Machine-learning estimates, not calculations

orthorhombic RbO(013)/rhombohedral BaTiF6(11-20) interface
functional: ML-estimated r2SCAN+rVV10
work per unit area to separate the interface into two free surfaces: 0.3 J/m2

Fd-3m YPt2(100) on Fm-3m CaO(100)
functional: ML-estimated r2SCAN+rVV10
remark: this method failed a lab check: work of separation
work per unit area to separate the interface into two free surfaces: 1.2 J/m2

hexagonal Ta4AlC3(0001)/cubic Yb(100) interface
functional: ML-estimated r2SCAN+rVV10
work per unit area to separate the interface into two free surfaces: 2.6 J/m2

cubic RhSi(110)/cubic Mo3Si(100) interface
functional: ML-estimated r2SCAN+rVV10
work per unit area to separate the interface into two free surfaces: 4.1 J/m2

hexagonal LiO(0001)/trigonal SrSb2O6(11-20) interface
functional: ML-estimated r2SCAN+rVV10
work per unit area to separate the interface into two free surfaces: 1 J/m2

cubic Pd3Sn(100)/body-centered cubic Nb(111) interface
functional: ML-estimated r2SCAN+rVV10
work per unit area to separate the interface into two free surfaces: 4.4 J/m2

inverse perovskite Ti3InN(111)/orthorhombic Ag2SO4(001) interface
functional: ML-estimated r2SCAN+rVV10
remark: this method failed a lab check: work of separation
work per unit area to separate the interface into two free surfaces: 2.7 J/m2

CaCu5-type YCo5(11-21)/hexagonal BeO(11-20) interface
functional: ML-estimated r2SCAN+rVV10
remark: this method failed a lab check: work of separation
work per unit area to separate the interface into two free surfaces: 1.4 J/m2

full-Heusler Co2MnAl(100)/tetragonal Mn3Ga(001) interface
functional: ML-estimated r2SCAN+rVV10
work per unit area to separate the interface into two free surfaces: 4.8 J/m2

I-42d CuGaS2(101) on P63/mmc BaAgP(10-10)
functional: ML-estimated r2SCAN+rVV10
work per unit area to separate the interface into two free surfaces: 0.7 J/m2

hexagonal TaS2(0001)/hexagonal C(0001) interface
functional: ML-estimated r2SCAN+rVV10
work per unit area to separate the interface into two free surfaces: 0.4 J/m2

Fm-3m ZrN(100) on Fm-3m HgF2(111)
functional: ML-estimated r2SCAN+rVV10
remark: this method failed a lab check: work of separation
work per unit area to separate the interface into two free surfaces: 3.3 J/m2

face-centered cubic Al(111)/tetragonal AlInAs2(100) [zincblende (110)] interface
functional: ML-estimated r2SCAN+rVV10
remark: this method failed a lab check: work of separation
work per unit area to separate the interface into two free surfaces: 1 J/m2

orthorhombic Pd2B(101)/B2 TmTl(110) interface
functional: ML-estimated r2SCAN+rVV10
work per unit area to separate the interface into two free surfaces: 3 J/m2

cubic HfN(100)/cubic CoSi(110) interface
functional: ML-estimated r2SCAN+rVV10
work per unit area to separate the interface into two free surfaces: 2.4 J/m2

face-centered cubic Pt(100)/cubic Si(111) interface
functional: ML-estimated r2SCAN+rVV10
remark: this method failed a lab check: work of separation
work per unit area to separate the interface into two free surfaces: 4.4 J/m2

face-centered cubic Rh(100)/cubic perovskite KMgH3(100) interface
functional: ML-estimated r2SCAN+rVV10
remark: this method failed a lab check: work of separation
work per unit area to separate the interface into two free surfaces: 1.2 J/m2

zinc-blende BN(110)/orthorhombic Cd2GeAs4(001) interface
functional: ML-estimated r2SCAN+rVV10
work per unit area to separate the interface into two free surfaces: 0.4 J/m2

Ce(001) on Li2O(110) (antifluorite structure)
functional: ML-estimated r2SCAN+rVV10
remark: this method failed a lab check: a work of adhesion's change between two substrates
reversible work per unit area to separate the interface into two free surfaces: 1.2 J/m2

hexagonal LaGa2(0001)/body-centered cubic Mo(110) interface
functional: ML-estimated r2SCAN+rVV10
work per unit area to separate the interface into two free surfaces: 3.7 J/m2

P4/mmm MnPt(110) on P63/mmc TaS2(0001)
functional: ML-estimated r2SCAN+rVV10
work per unit area to separate the interface into two free surfaces: 1.7 J/m2

Cu(001) coating on Ni2B(101)
functional: ML-estimated r2SCAN+rVV10
remark: this method has passed no lab check, and failed one on pairs that react
reversible work per unit area to separate the interface into two free surfaces: 3.9 J/m2

cubic InAs(110)/cubic SnF3(100) interface
functional: ML-estimated r2SCAN+rVV10
work per unit area to separate the interface into two free surfaces: 0.5 J/m2

TiAl3-type NbGa3(001)/cubic CaO(100) interface
functional: ML-estimated r2SCAN+rVV10
remark: this method failed a lab check: work of separation
work per unit area to separate the interface into two free surfaces: 0.6 J/m2

tetragonal FePt(001)/orthorhombic perovskite SrNbO3(010) interface
functional: ML-estimated r2SCAN+rVV10
work per unit area to separate the interface into two free surfaces: 3.1 J/m2

Fm-3m Pd(110) on Fm-3m Au(110)
functional: ML-estimated r2SCAN+rVV10
work per unit area to separate the interface into two free surfaces: 3 J/m2

Fm-3m Au(111) on Pnma TiSi(210)
functional: ML-estimated r2SCAN+rVV10
work per unit area to separate the interface into two free surfaces: 2.2 J/m2

tetragonal Ta2B(001)/full-Heusler Co2FeSi(100) interface
functional: ML-estimated r2SCAN+rVV10
work per unit area to separate the interface into two free surfaces: 5.5 J/m2

ε-Ni3N(0001)/chalcopyrite CaGeN2(001) interface
functional: ML-estimated r2SCAN+rVV10
remark: this method failed a lab check: work of separation
work per unit area to separate the interface into two free surfaces: 2.7 J/m2

hexagonal ZrNi3(0001)/hexagonal Ti2GaC(0001) interface
functional: ML-estimated r2SCAN+rVV10
work per unit area to separate the interface into two free surfaces: 4.6 J/m2

hexagonal PtSn(10-10)/hexagonal WC(10-10) interface
functional: ML-estimated r2SCAN+rVV10
work per unit area to separate the interface into two free surfaces: 2 J/m2

I4/mmm La2BiO2(103) on I4/mcm Pt3Ge(211)
functional: ML-estimated r2SCAN+rVV10
work per unit area to separate the interface into two free surfaces: 1.8 J/m2